{"compound": "PbMgGeS4", "space_group": "I-4", "method": "ML-r2SCAN+rVV10 and r2SCAN", "largest longitudinal d [pC/N]": 23.9}
{"compound": "La2YMg9", "space_group": "R-3m", "method": "ML-r2SCAN meta-GGA", "unscreened plasma energy of free electrons [eV]": 3.30}